HfCo6Al5 (No. 69) was studied in ML-DFT-r2SCAN, where its ratio of absorption cross-section to particle volume for a small sphere suspended in water at wavelengths of 400 to 700 nm equals 14.3 μm²/μm³.
Rh3La (Pm-3m) was studied in ML-DFT-r2SCAN, where its ratio of absorption cross-section to particle volume for a small sphere suspended in water at wavelengths of 400 to 700 nm equals 16.2 μm²/μm³.
CaRhPd2B (No. 123) was studied in ML-DFT-r2SCAN, where its ratio of absorption cross-section to particle volume for a small sphere suspended in water at wavelengths of 400 to 700 nm equals 17.2 μm²/μm³.
Within ML-DFT-r2SCAN, MnCoGa2 (No. 139) is found to have a ratio of absorption cross-section to particle volume for a small sphere suspended in water at wavelengths of 400 to 700 nm of 12.0 μm²/μm³.